| Formula | Symmetry | Functional | Direct absorption coefficient at 589 nm [per μm] |
|---|---|---|---|
| Li12SiGeTeSe | P-1 | ML-r²SCAN+rVV10 shifted to the HSE06 gap | 2.1 |
| Ag2MoF7 | C2/c, #15 | ML-r²SCAN shifted to the HSE06 gap | 2.3 |
| Pb2W3MoO12 | C2/m | ML-r²SCAN+U shifted to the HSE06 gap | 7.0 |
| Cs2LiYTlIn2I9 | Cmcm, #63 | ML-r²SCAN shifted to the HSE06 gap + SOC | 0.0 |